Surrogate-model predictions

| Crystal | Symmetry | System | Theory | Migration barrier [eV] |
|---|---|---|---|---|
| Si₂N₂O | Cmc2₁ | diffusion of interstitial silver, orthorhombic, 2+ charge state | ML-estimated DFT-HSE06 | 0.66 |
| TiN | - | V(Ti)-mediated Te(Ti) diffusion | ML-estimated DFT-r2SCAN | 4.06 |